Estimated by a model fitted to DFT

| formula | theory | remark | work of separation [J/m²] |
|---|---|---|---|
| rhombohedral Ca<sub>2</sub>PI (0001)/hexagonal CdSe (0001)A interface | ML-estimated r2SCAN+rVV10 | - | 0.84 |
| tetragonal NbAs (103)/tetragonal CuInS<sub>2</sub> (101) interface | ML-estimated r2SCAN+rVV10 | this method failed a lab check: work of separation | 0.84 |